These calculated values have been blurred a little, so none is exact

Crystal; Symmetry; Case; Functional; Remark; Result
monoclinic HfO2; -; N on O's site next to interstitial Cu; approximate HSE06; -; pair binding energy at total charge 0 1.21 eV
diamond-cubic Ge; Fd-3m; N_Ge-S_Ge pair; approximate HSE06; -; binding energy at E_F = mid-gap 2.51 eV
zinc-blende BN; -; Be_B substitution paired with a vacancy on the nitrogen site; approximate HSE06; "Be_B–v_N(-2) has rearranged away from the named sites; v_N can rearrange into a lower defect"; stabilization energy of the pair in Be_B(-1) + v_N(-1) → Be_B–v_N(-2) 0.36 eV
wurtzite GaN; P63mc; complex of iron substituting for gallium and oxygen on the nitrogen site; approximate HSE06; -; binding energy (positive if they attract) (Fermi level at the valence band's top) 0.21 eV
zinc-blende GaP; -; gallium vacancy paired with a vacancy on the phosphorus site; approximate HSE06; "v_Ga can rearrange into a lower defect; v_P can rearrange into a lower defect"; pair binding energy at total charge -3 1.27 eV
diamond cubic Si; Fd-3m; complex of a N_Si substitution and an extra, interstitial carbon atom; approximate HSE06; -; neutral-state association energy 3.23 eV
4H-SiC; -; F on C's site next to a vacancy of Si; approximate HSE06; v_Si can rearrange into a lower defect; binding energy of the pair in charge state 0 3.95 eV
C; Fd-3m; complex of a Si atom occupying a C site and a vacant C site; approximate HSE06; -; binding energy at E_F = the conduction band's bottom 8.06 eV
alpha-quartz GeO2; -; Hf on Ge's site next to N on O's site; approximate HSE06; -; complex binding energy, Hf_Ge(0) + N_O(-1) → Hf_Ge–N_O(-1) -0.39 eV
zinc-blende CdTe; -; nearest-neighbor pair of a H interstitial and Na on the Cd site; approximate HSE06; -; complex binding energy, Na_Cd(-1) + H_i(+1) → Na_Cd–H_i(0) 0.09 eV
beta-Ga2O3; C2/m; substitutional Ca on the Ga site and the Li-on-Ga substitution side by side; approximate HSE06; -; energy gain upon Ca_Ga(-1) + Li_Ga(-2) → Ca_Ga–Li_Ga(-3) -1.07 eV
monoclinic ZrO2; -; Ta_Zr-V_O pair; approximate HSE06; -; binding energy (attraction positive) for Ta_Zr(+1) + v_O(0) → Ta_Zr–v_O(+1) 0.25 eV
wurtzite AlN; -; nearest-neighbor pair of sulfur in place of one nitrogen atom and a S_N substitution; approximate HSE06; -; complex binding energy, S_N(0) + S_N(0) → S_N–S_N(0) -0.15 eV
low quartz (SiO2); -; Ge on Si's site next to Mg on Si's site; approximate HSE06; the host may rearrange around Mg_Si(0); binding energy for all-neutral constituents -0.12 eV
rutile SnO2; -; Ga on Sn's site next to interstitial H; approximate HSE06; -; neutral-state association energy 2.87 eV
sapphire (Al2O3); -; O monovacancy and Cl on the O sublattice on neighbouring sites; approximate HSE06; -; binding energy (positive if they attract) (Cl_O(+1) + v_O(+2) → Cl_O–v_O(+3)) -0.44 eV
bixbyite In2O3; Ia-3; Zn occupying one In site directly beside substitutional Zn on the In site; approximate HSE06; "the host may rearrange around Zn_In–Zn_In(+2); the host may rearrange around Zn_In(+1)"; binding energy when E_F lies at the host's own trapped hole's level 1.09 eV
hexagonal La2O3; P-3m1; Zr replacing a La atom next to an O_i interstitial; approximate HSE06; -; energy gain upon Zr_La(+1) + O_i(0) → Zr_La–O_i(+1) 0.56 eV
Hf0.5Zr0.5O2 in hafnia's polar orthorhombic form, with Hf and Zr in alternate (001) planes; -; 1NN complex of one F atom in place of a host O atom with substitutional Si on the Hf site; approximate HSE06; some electrons of Si_Hf(-2) may be the host's own; binding energy (positive if they attract) (F_O(+1) + Si_Hf(-2) → F_O–Si_Hf(-1)) 0.77 eV
crystalline InGaZnO4, with Ga and Zn ordered in rows; -; Zn_Ga-H_i pair; approximate HSE06; -; pair binding energy (Zn_Ga(-1) + H_i(+1) → Zn_Ga–H_i(0)) 0.79 eV
zinc-blende GaSb; F-43m; complex of a Be atom occupying a Ga site and Si at a Sb site; approximate HSE06; -; binding energy (positive if they attract) (between neutral defects) -0.66 eV
wurtzite ZnO; -; aluminum at a zinc site paired with an oxygen vacancy; approximate HSE06; -; association energy for Al_Zn(+1) + v_O(0) → Al_Zn–v_O(+1) -1.12 eV
zinc-blende GaAs; F-43m; In_Ga-Si_As pair; approximate HSE06; -; pair binding energy at total charge -1 -0.48 eV
cuprite (Cu2O); -; vacancy of Cu next to a vacancy of Cu; approximate HSE06; the host may rearrange around v_Cu–v_Cu(-1); binding energy (positive if they attract) (Fermi level at mid-gap) -0.43 eV